Surrogate-model predictions

| Crystal | Functional | Remark | Work of separation [J/m²] |
|---|---|---|---|
| Gd<sub>2</sub>BiO<sub>2</sub>(001) deposited on PtGe(011) | ML-r²SCAN+rVV10 | - | 2.25 |
| InSe(0001) (P6<sub>3</sub>/mmc) deposited on Na<sub>2</sub>S(111) | ML-r²SCAN+rVV10 | - | 0.23 |
| 1T'-MoTe<sub>2</sub>(001) deposited on tetragonal ZrO<sub>2</sub>(101) | ML-r²SCAN+rVV10 | this method failed a lab check: work of separation | 0.47 |
| Pt<sub>3</sub>Sn(111)/rock salt-structured TaN(110) interface | ML-r²SCAN+rVV10 | this method has passed no lab check, and failed one on pairs that react | 3.58 |
| Pt(111) deposited on Bi<sub>2</sub>OS<sub>2</sub>(001) | ML-r²SCAN+rVV10 | this method failed a lab check: work of separation | 1.39 |
| ZrSiSe(001) deposited on HfB<sub>2</sub>(11-20) | ML-r²SCAN+rVV10 | - | 1.32 |
| Al(111) deposited on Ba<sub>3</sub>V<sub>2</sub>O<sub>8</sub>(0001) | ML-r²SCAN+rVV10 | this method failed a lab check: work of separation | 0.31 |
| ScPt<sub>3</sub>(100) deposited on ZnP<sub>2</sub>(001) | ML-r²SCAN+rVV10 | this method failed a lab check: work of separation | 2.28 |